# Values estimated by a neural network for known or invented materials (not calculations)

Formula, Symmetry, Case, Theory, Remark, Result
Tl3AuS2, Ibam, (121) surface, ML-r2SCAN meta-GGA, -, ionization energy 4.38 eV
Pd2AlCa2, Cmmm, "Ca migration by the vacancy mechanism, path: the easiest", ML-r²SCAN on a learned potential's paths, -, migration barrier Em 0.50 eV
aluminum boron indium oxide glass (Al0.85B0.1In0.05O1.5), -, -, ML-r²SCAN+rVV10, a learned potential made the glass, E 151 GPa
Rh2P/SiGe(110) interface, -, -, ML-r2SCAN meta-GGA, -, specific interface energy γi 0.35 J m⁻²
Sr5(BO3)3F, "Cm, monoclinic", "Vac_Sr migration, ion charge: 2, path: the easiest", ML-r²SCAN on a learned potential's paths, -, migration barrier Em 1.00 eV
amorphous Nb66La34 oxide, -, -, ML-r²SCAN+rVV10, a learned potential made the glass, E 73 GPa
La0.5Y0.5Al0.75Sc0.25O3/BaSn0.5Ge0.5O3 on SrTiO3(001), -, -, an ML model of a dielectric-dependent hybrid + spin-orbit coupling, this method failed a lab check, CBO (BaSn0.5Ge0.5O3 − La0.5Y0.5Al0.75Sc0.25O3) -4.04 eV
Sb4P2WS8, "Pc, monoclinic", -, ML-r²SCAN+rVV10, -, ΔHf -0.33 eV atom⁻¹
amorphous As43Sb18Te39, -, -, ML-r²SCAN+rVV10, a learned potential made the glass, E 22.7 GPa
two-layer RuNbTe4 slab, -, -, ML-r²SCAN+rVV10, this method failed a lab check, work of separation W_sep 0.373 J m⁻²
MgTiO2F2, "Cmmm, orthorhombic", -, ML-r2SCAN meta-GGA, -, ε∞ (r2SCAN) 3.64
ThN(111)/ZnSnP2(110) interface, -, -, ML-r²SCAN+rVV10 with HSE06 band edges, this method failed a lab check, electron barrier height 0.84 eV
YPdAl4, "Cmcm, orthorhombic", -, ML-r2SCAN meta-GGA, -, predicted VBM–CBM gap 0.00 eV
Ba2La3Y3O11, "Pnnm, orthorhombic", "Ba vacancy defect, in the growth that favours it most", ML-r²SCAN with HSE06 band edges, further charges may be stable, ΔHf (EF = E_VBM + Eg/2) 0.04 eV
"GaAs0.9375P0.0625–AlAs0.5625P0.4375 heterointerface, pseudomorphic on GaAs(001)", -, -, ML-HSE06 + spin-orbit coupling, this method failed a lab check, CBO (AlAs0.5625P0.4375 − GaAs0.9375P0.0625) -0.15 eV
NdPt2(110)/Ca2PI(10-14), -, -, ML-r²SCAN+rVV10, this method failed a lab check, W_sep 1.45 J m⁻²
Cs2NaScF6, "Fm-3m, cubic", O substituting for F, ML-r²SCAN with HSE06 band edges, further charges may be stable, transition level ε(0/-) measured from the VBM 4.68 eV
AgHg2SbTe4, "I-4, tetragonal", (102) slab, ML-r²SCAN+rVV10, -, surface energy σ 0.28 J m⁻²
SrLa3Co2Ti2O12, "C222, orthorhombic", -, ML-r²SCAN+U, -, plasma frequency 1.31 eV
Ba2CuSi3, "P6/mmm, hexagonal", (10-10) slab, ML-r2SCAN meta-GGA, -, WF 1.95 eV
Ni4Zn2GaGe, "P4/mmm, tetragonal", -, ML-r2SCAN meta-GGA, -, shear modulus G 45.9 GPa
Co3Tl, Pm-3n, (100) surface, ML-RPBE, -, OH adsorption energy (RPBE) 0.04 eV
PdMn5Al4, "P4/mmm, tetragonal", -, ML-r2SCAN meta-GGA, -, bulk modulus B0 98 GPa
La4STe4, "I4/m, tetragonal", -, ML-r²SCAN+rVV10, -, bulk modulus B0 50.6 GPa